Machine-learning estimates, not calculations

compound & symmetry & system & theory & remark & result \\
\hline
theta-Al2O3 & C2/m & Cl-on-O substitution as a nearest neighbour of O on the Al sublattice & estimated HSE06 & - & pair binding energy (Cl_O(+1) + O_Al(0) → Cl_O–O_Al(+1)) 1.74 eV \\
alpha-quartz SiO2 & P3221 & Cu_i-Cu_i pair & ML-predicted HSE06 & - & binding energy, neutral complex from neutral partners 3.8 eV \\
HfZrO4 & Pc & Li atom at an interstitial site beside C replacing an O atom, an ordered alloy & ML-estimated HSE06 & shallow levels aren't counted & transition level below conduction band (+5/+3) 2.84 eV \\
3C-SiC & F-43m & substitutional Mg on the Si site paired with the P-on-Si substitution at nearest-neighbour distance & ML-estimated HSE06 & shallow levels aren't counted & depth of the +1/0 level below the CBM 2.03 eV \\
rhombohedral LaAlO3 & - & W interstitial, q = +6 & ML-estimated r2SCAN & - & long-range migration barrier 3.78 eV \\
rhombohedral YOF & - & mobile interstitial W, q = +1 & estimated r2SCAN & - & kinetic barrier to long-range diffusion 1.89 eV \\
alpha-beryllia & - & complex formed by a vanadium interstitial and Zr replacing Be & ML-estimated HSE06 & - & binding energy of the complex (Zr(Be) (q = +2) + vanadiumᵢ (q = +3) → (Zr(Be)-vanadiumᵢ) (q = +5), > 0 is attractive) -2.92 eV \\
ZnSe & - & Mo_int^+4, zinc-blende & estimated r2SCAN & - & migration barrier 1.43 eV \\
cubic Y2O3 & - & one Hf atom in place of a host Y atom as a nearest neighbour of one C atom in place of a host O atom & surrogate HSE06 & shallow levels aren't counted & (0/-1) level measured from the valence band maximum 3.41 eV \\
GeO2 & P42/mnm & +3 state of mobile interstitial In, rutile & surrogate r2SCAN & - & kinetic barrier to long-range diffusion 0.68 eV \\
monoclinic HfO2 & P21/c & nearest-neighbor pair of a Na_i interstitial and a Nb_Hf substitution & ML-HSE06 & shallow levels aren't counted & E(+2/+1) − E_VBM 3.49 eV \\
hexagonal La2O3 & - & Mg_La-Y_La complex & ML-predicted HSE06 & shallow levels aren't counted & +1/-1 level relative to the VBM 0.82 eV \\
germanium & - & Cl on Ge's site next to In on Ge's site & surrogate HSE06 & shallow levels aren't counted & transition level for +1/0 relative to the VBM 0.49 eV \\
baddeleyite (ZrO2) & - & Al on Zr's site next to Ba on Zr's site & ML-HSE06 & - & neutral-state association energy 1.89 eV \\
β-Si3N4 & - & first-neighbour pair formed by Al substituting for Si and the Li interstitial & surrogate HSE06 & shallow levels aren't counted & thermodynamic 0/-2 level above the valence band 5.25 eV \\
2H-MoS2 & P63/mmc & Li occupying one Mo site directly beside substitutional Re on the Mo site & estimated HSE06 & shallow levels aren't counted & distance of the 0/-1 level below the conduction band 1.18 eV \\
GaP & F-43m & -3 state of the As_P-V_P pair, zinc-blende & ML-HSE06 & - & kinetic barrier to long-range diffusion 2.99 eV \\
diamond (C) & - & first-neighbour pair formed by the N-on-C substitution and a single La atom replacing C & ML-estimated HSE06 & shallow levels aren't counted & transition level above valence band (0/-1) 4.65 eV \\
anatase TiO2 & - & F_O–V_O pair with charge +3 & ML-estimated HSE06 & - & diffusion barrier 1.39 eV \\
cubic BAs & F-43m & chlorine on the arsenic site paired with substitutional hafnium on the boron sublattice & surrogate HSE06 & shallow levels aren't counted & energy of the +3/+2 transition below the conduction band bottom 1.77 eV \\
2H-WS2 & P63/mmc & Al on W's site next to interstitial Cr & surrogate HSE06 & - & neutral complex dissociation energy 3.81 eV \\
c-Si & - & one La atom in place of a host Si atom next to the Te_Si substitutional defect & ML-estimated HSE06 & - & neutral complex dissociation energy 1.5 eV \\
wurtzite ZnO & - & Ag_Zn-Cu_i pair & ML-predicted HSE06 & - & binding energy of the neutral pair 2.36 eV \\
fluorite CaF2 & - & Zr occupying one Ca site in the first coordination shell of Be occupying one Ca site & estimated HSE06 & shallow levels aren't counted & location of ε(-1/-2) above the valence band edge 8.97 eV \\
rutile SnO2 & - & Ag at a Sn site next to an extra, interstitial Na atom & ML-HSE06 & - & pair binding energy (Ag_Sn(-2) + Na_i(+1) → Ag_Sn–Na_i(-1)) 1.35 eV \\
beta-Ga2O3 & C2/m & Ta on Ga's site next to Ta on Ga's site & ML-predicted HSE06 & - & binding energy of the pair in charge state +1 0.45 eV \\
ZrSiO4 & I41/amd & +2 state of Ge on interstitial sites, zircon-type & ML-predicted r2SCAN & - & hopping barrier for long-range diffusion 0.65 eV \\
h-BN & - & nearest-neighbor pair of Sn replacing a B atom and B in place of one N atom & ML-estimated HSE06 & shallow levels aren't counted & location of ε(+1/0) above the valence band edge 2.17 eV \\
bixbyite In2O3 & - & interstitially diffusing Re [+5] & estimated r2SCAN & - & migration energy 1.79 eV \\
wurtzite GaN & - & iron in place of one gallium atom paired with a Na_i interstitial & ML-HSE06 & - & stabilization energy of the pair in Fe_Ga(0) + Na_i(+1) → Fe_Ga–Na_i(+1) 0.07 eV \\